Properties predicted by machine learning for possibly hypothetical materials (not calculations).

[ML-r2SCAN+rVV10 shifted to the HSE06 gap] CsTl₂I₃ (I4/mmm): E_onset (direct absorption, α = 10/μm) = 3.78 eV
[ML-r2SCAN+U+rVV10 shifted to the HSE06 gap] Cs2ZrBrI5 (I4mm): E_onset (direct absorption, α = 10/μm) = 3.10 eV
[ML-r2SCAN+U shifted to the HSE06 gap] RbRa2Ni2F9 (R3m): E_onset (direct absorption, α = 10/μm) = 7.09 eV
[ML-r2SCAN+rVV10 shifted to the HSE06 gap] Li₂CaSiTe₄ (I4̄): E_onset (direct absorption, α = 10/μm) = 3.32 eV
[ML-r2SCAN shifted to the HSE06 gap] Na₂Cu₂Pt₄O₁₁ (P1̄): E_onset (direct absorption, α = 10/μm) = 3.23 eV
[ML-r2SCAN+rVV10 shifted to the HSE06 gap] C₁₀H₁₂N₂ (Cc): E_onset (direct absorption, α = 10/μm) = 4.20 eV
[ML-r2SCAN+rVV10 shifted to the HSE06 gap] SrGd₂Se₄ (Cmcm): E_onset (direct absorption, α = 10/μm) = 3.17 eV
[ML-r2SCAN+rVV10 shifted to the HSE06 gap] Fr₂HgPdBr₆ (I4/mmm): E_onset (direct absorption, α = 10/μm) = 2.15 eV